Surrogate-model predictions (not first-principles results).

ML-r2SCAN+U run on Lu2CoMnO6 [P21/c] finished: minimum lattice contribution to the thermal conductivity = 1.43 W/m-K
ML-r²SCAN run on EuZr2O2N2 [R3c] (remark: probably metallic, and in good metals electrons carry most of the heat) finished: minimum lattice contribution to the thermal conductivity = 1.31 W/m-K
ML-r²SCAN run on Ca2YCoSn [P4/mmm] (remark: probably metallic, and in good metals electrons carry most of the heat) finished: minimum lattice contribution to the thermal conductivity = 0.630 W/m-K
ML-r²SCAN run on Sr2CuS2F2 [I4/mmm] finished: minimum lattice contribution to the thermal conductivity = 0.87 W/m-K
ML-r2SCAN+rVV10 run on CsGdS2 [R-3m] finished: minimum lattice contribution to the thermal conductivity = 0.511 W/m-K
ML-r²SCAN run on LaNbRu2 [P4/mmm] (remark: probably metallic, and in good metals electrons carry most of the heat) finished: minimum lattice contribution to the thermal conductivity = 0.708 W/m-K
ML-r²SCAN run on La3IrSi3Sn2 [P-62m] (remark: probably metallic, and in good metals electrons carry most of the heat) finished: minimum lattice contribution to the thermal conductivity = 0.522 W/m-K
ML-r²SCAN run on Y3CS2 [Fddd] (remark: probably metallic, and in good metals electrons carry most of the heat) finished: minimum lattice contribution to the thermal conductivity = 1.09 W/m-K
ML-r²SCAN run on Y10Ag7SbAu2 [P4/mmm] (remark: probably metallic, and in good metals electrons carry most of the heat) finished: minimum lattice contribution to the thermal conductivity = 0.532 W/m-K
ML-r²SCAN run on Ba3SbS4 [P-43m] (remark: probably metallic, and in good metals electrons carry most of the heat) finished: minimum lattice contribution to the thermal conductivity = 0.390 W/m-K
ML-r²SCAN run on BaCoPdNi2 [I-4m2] (remark: probably metallic, and in good metals electrons carry most of the heat) finished: minimum lattice contribution to the thermal conductivity = 0.614 W/m-K
ML-r²SCAN run on Ti3AuIn2 [P4/mmm] (remark: probably metallic, and in good metals electrons carry most of the heat) finished: minimum lattice contribution to the thermal conductivity = 0.827 W/m-K
ML-r²SCAN run on Ag8Sc [I4/mmm] (remark: probably metallic, and in good metals electrons carry most of the heat) finished: minimum lattice contribution to the thermal conductivity = 0.602 W/m-K
ML-r²SCAN run on Y3Mg3PtIn2 [P-62m] (remark: probably metallic, and in good metals electrons carry most of the heat) finished: minimum lattice contribution to the thermal conductivity = 0.620 W/m-K
ML-r²SCAN run on Ca3Ag2Au9 [Immm] (remark: probably metallic, and in good metals electrons carry most of the heat) finished: minimum lattice contribution to the thermal conductivity = 0.423 W/m-K
ML-r²SCAN run on EuPd2Ge2 [P63/mcm] (remark: probably metallic, and in good metals electrons carry most of the heat) finished: minimum lattice contribution to the thermal conductivity = 0.623 W/m-K
ML-r2SCAN+U run on BaNiCr2O8 [R-3] finished: minimum lattice contribution to the thermal conductivity = 1.03 W/m-K
ML-r²SCAN run on Mg2MnCo5B2 [P4/mbm] (remark: probably metallic, and in good metals electrons carry most of the heat) finished: minimum lattice contribution to the thermal conductivity = 1.66 W/m-K
ML-r²SCAN run on Ta5MoW4 [P4/mmm] (remark: probably metallic, and in good metals electrons carry most of the heat) finished: minimum lattice contribution to the thermal conductivity = 0.735 W/m-K
ML-r²SCAN run on BaCa3Pd8 [P3m1] (remark: probably metallic, and in good metals electrons carry most of the heat) finished: minimum lattice contribution to the thermal conductivity = 0.639 W/m-K
ML-r²SCAN run on AuCu2Zn5 [Cmcm] (remark: probably metallic, and in good metals electrons carry most of the heat) finished: minimum lattice contribution to the thermal conductivity = 0.785 W/m-K
ML-r2SCAN+rVV10 run on Ba2MgCu3Sb4 [P-4m2] (remark: probably metallic, and in good metals electrons carry most of the heat) finished: minimum lattice contribution to the thermal conductivity = 0.555 W/m-K
ML-r²SCAN run on NiCoIn4 [P4/mmm] (remark: probably metallic, and in good metals electrons carry most of the heat) finished: minimum lattice contribution to the thermal conductivity = 0.671 W/m-K
ML-r²SCAN run on Sc2CuB6 [Pbam] (remark: probably metallic, and in good metals electrons carry most of the heat) finished: minimum lattice contribution to the thermal conductivity = 2.74 W/m-K